{"formula": "InAs/Al0.375Ga0.625As0.5Sb0.5 heterostructure, pseudomorphic on InP(001)", "xc": "ML-HSE06 with spin–orbit coupling", "remark": "this method failed a lab check", "electron barrier from the first layer into the second [eV]": 1.0}
{"formula": "Bi2AgF12", "sg": "P-1, triclinic", "xc": "ML-r2SCAN+rVV10 and HSE06", "static permittivity": 5.7}
{"formula": "a-Na61In12Te27", "xc": "ML-r2SCAN+rVV10", "remark": "a learned potential made the glass", "formation energy [eV/atom]": -0.7}
{"formula": "Ag2InGaO4", "sg": "R-3m", "xc": "ML-r²SCAN", "static permittivity": 10}